ML estimates for possibly hypothetical materials (not simulated directly).

ML-r2SCAN and r2SCAN+rVV10 run on Ba2Mg10HgSe6S7 (C2/c) finished: high-frequency dielectric constant ε∞ = 5.08
ML-r2SCAN+rVV10 run on platinum (001) in contact with Co-terminated cobalt monosilicide (111) (remark: this method failed a lab check) finished: separation work = 4.30 J m⁻²
ML-r2SCAN+rVV10 with HSE06 band edges run on Pnma K2SO4(100) on F-43m BeS(110) finished: VBO (K2SO4 − BeS) = -0.42 eV
ML-hybrid DFT (HSE06) run on FeAsO4·H2O (P-1), (010) surface, from the bulk band edges finished: E_vac − E_VBM = 8.50 eV
ML-r2SCAN+rVV10 run on Zr0.14Si0.05Sb0.24Se0.57 glass (remark: a learned potential made the glass) finished: Young modulus = 24.6 GPa
ML-hybrid DFT (HSE06) run on InCoP2 (I4_1/amd) finished: predicted E_gap = 0.00 eV
an ML model of a learned potential run on Si0.69Ta0.26La0.05O2.105 glass finished: volumetric mass density = 3.66 g/cc
ML-DFT (r2SCAN) run on gallium phosphide (110) with a Ta5As4 overlayer finished: areal energy density of the interface = 1.07 J m⁻²
ML-r2SCAN+rVV10 run on Mg3Sc6Hf2Te16 (C2/m) finished: modulus of rigidity (G) = 21.6 GPa
ML-r2SCAN+rVV10 run on Bi (R-3m), dilute Ti solute finished: dissolution energy from the elemental solute = 1.36 eV
ML-hybrid DFT (HSE06) run on Li2EuGeS4 (I-42m), (110) surface, from the bulk band edges finished: E_vac − E_VBM = 4.57 eV
ML-DFT (r2SCAN) run on ThZr5N8 (P4_332), neutral nitrogen vacancy (VN), N-rich finished: formation energy E_f = 2.75 eV
an ML model of a learned potential run on Ge0.15As0.1Te0.63Se0.12 glass finished: volumetric mass density = 5.19 g/cc
ML-DFT (r2SCAN) run on Cu27Ag13 (P1) finished: modulus of rigidity (G) = 38.9 GPa
ML-r2SCAN+rVV10 with HSE06 band edges run on rhombohedral germanium telluride (11-20) grown on Ba5Nb4O15 (0001) finished: VBO (GeTe − Ba5Nb4O15) = 1.94 eV
ML-DFT (r2SCAN) run on Cu9AsCl2OF17 (C2) finished: electron effective mass m* = 9.3 m0